{"formula": "hexagonal NbFe6P4", "sg": "P-6m2, #187", "xc": "ML-r2SCAN+rVV10", "estimated band gap with spin-orbit coupling [eV]": 0.00}
{"formula": "C14H30N2O14", "sg": "P-1", "xc": "ML-HSE06", "estimated band gap with spin-orbit coupling [eV]": 6.30}
{"formula": "trigonal LiBiZnF6", "sg": "P-31c, #163", "xc": "ML-r2SCAN", "estimated band gap with spin-orbit coupling [eV]": 4.25}
{"formula": "orthorhombic SrHg2Se3", "sg": "Imm2, #44", "xc": "ML-r2SCANh", "estimated band gap with spin-orbit coupling [eV]": 1.07}